Q: What does ML-HSE06 give for a (111)-oriented USr2F8 surface (C2/m, no. 12) (from the bulk band edges)?
A: The IP is 7.04 eV.